Properties predicted by machine learning

| compound | theory | remark | unrelaxed work of adhesion [J/m2] |
|---|---|---|---|
| ZrO2 with a crystalline RhRe metal gate, with 7 interfacial O atoms per nm² | ML-r2SCAN meta-GGA | a learned potential made the glass | 2.04 |
| SiO2 with a Ti3Ta metal gate | ML-r2SCAN meta-GGA | a learned potential made the glass | 3.40 |
| V3Pd on amorphous HfSiO4 with 2 O/nm² between them | ML-r2SCAN meta-GGA | a learned potential made the glass | 1.74 |
| HfSiO4 with a crystalline TaZrN2 metal gate, with 4.5 interfacial O atoms per nm² | ML-r2SCAN meta-GGA | a learned potential made the glass | 3.29 |
| crystalline Nb3Ir on amorphous ZrO2 with 4.5 O/nm² between them | ML-r2SCAN meta-GGA | a learned potential made the glass | 3.74 |
| HfSiO4 with a crystalline Ti3Mg metal gate, with 2 interfacial O atoms per nm² | ML-r2SCAN meta-GGA | a learned potential made the glass | 2.80 |
| Mg3Re on amorphous Al2O3 | ML-r2SCAN meta-GGA | a learned potential made the glass | 1.66 |
| La3Ru on amorphous Al2O3 | ML-r2SCAN meta-GGA | a learned potential made the glass | 2.77 |
| ZrO2 with a crystalline AuMo metal gate, with 2 interfacial O atoms per nm² | ML-r2SCAN meta-GGA | a learned potential made the glass | 2.31 |
| HfO2 with a largely disordered AlAu metal gate | ML-r2SCAN meta-GGA | a learned potential made the glass | 2.27 |
| SiO2 with a MnW metal gate | ML-r2SCAN meta-GGA | a learned potential made the glass | 1.91 |
| ZrO2 with a crystalline ZrC metal gate | ML-r2SCAN meta-GGA | a learned potential made the glass | 2.08 |